fwiw the ML-estimated bulk modulus B of SrLu2O4 is 124 GPa
fwiw the ML-estimated bulk modulus B of P3Os2 is 229 GPa